Estimated by a model fitted to DFT

| Compound | Space group | System | Theory | Result |
|---|---|---|---|---|
| Co | P63/mmc | substitutional H on the Co sublattice diffusing with a Co vacancy, hcp | ML-estimated r2SCAN | kinetic barrier to long-range diffusion 0.59 eV |
| fcc Rh | - | He_int | ML-r2SCAN | activation energy for migration 0.32 eV |
| C | - | Br on interstitial sites in the +3 charge state, diamond-cubic | estimated HSE06 | migration barrier 5.21 eV |
| La2O3 | P-3m1 | interstitially diffusing Nb [+5], hexagonal | ML-estimated HSE06 | long-range migration barrier 1.73 eV |
| wurtzite BeO | - | Te(i)^+2 | ML-r2SCAN | migration barrier 2.06 eV |
| β-Si3N4 | - | +2 state of interstitially diffusing Re | ML-estimated r2SCAN | migration energy 1.19 eV |
| GaAs | F-43m | Sn(i), q = +1, zinc-blende | ML-r2SCAN | long-range migration barrier 1 eV |
| hafnon, HfSiO4 | - | mobile interstitial I in the -1 charge state | surrogate r2SCAN | activation energy for migration 0.28 eV |
| YF3 | Pnma | antimony migration by the interstitial mechanism, orthorhombic, charge +1 | ML-r2SCAN | kinetic barrier to long-range diffusion 0.95 eV |
| zinc-blende GaP | - | -1 state of Re_i | estimated HSE06 | migration barrier 1.15 eV |
| Y2O3 | - | interstitial Au atoms in charge state +3, bixbyite | ML-estimated r2SCAN | diffusion barrier 1.64 eV |
| AlN | P63mc | vacancy-assisted Li on Al sites (with V_Al), q = -5, wurtzite | surrogate r2SCAN | kinetic barrier to long-range diffusion 2.17 eV |
| TiSi2 | - | vacancy-assisted Au on Ti sites (with V_Ti), C54 | ML-estimated r2SCAN | migration barrier 4.33 eV |
| zinc-blende ZnTe | - | diffusing W interstitials, q = +4 | ML-r2SCAN | migration barrier 1.59 eV |
| Ga2O3 | C2/m | interstitial Sn diffusion, β-phase, charge 0 | estimated HSE06 | migration energy 0.61 eV |
| ZrO2 | - | interstitially diffusing Pd in charge state +4, monoclinic | estimated HSE06 | migration barrier 3.29 eV |
| SiGe, ordered as zinc blende (the real alloy is random) | - | Zn on interstitial sites [+1] | ML-r2SCAN | migration energy 0.48 eV |
| GeO2 | - | Be_Ge-V_Ge pair in the -6 charge state, rutile | ML-estimated r2SCAN | migration barrier 2.2 eV |
| ZnS | F-43m | Al atom at an interstitial site in the +3 charge state, zinc-blende | ML-predicted HSE06 | diffusion barrier 1.57 eV |
| zinc-blende ZnSe | - | Ti interstitial in charge state +2 | ML-predicted r2SCAN | migration enthalpy 1.05 eV |
| MgO | Fm-3m | vacancy-mediated Nb diffusion, rock-salt, on Mg's site, paired with a vacancy of Mg, charge +1 | ML-predicted r2SCAN | long-range migration barrier 3.67 eV |
| Ag | Fm-3m | N_Ag-V_Ag pair, fcc | ML-estimated r2SCAN | migration barrier 0.63 eV |
| bixbyite Sc2O3 | - | interstitial I [-1] | ML-estimated HSE06 | migration barrier 1.63 eV |
| SiC | P63mc | La migration by the interstitial mechanism, 4H, charge +1 | surrogate HSE06 | kinetic barrier to long-range diffusion 2.35 eV |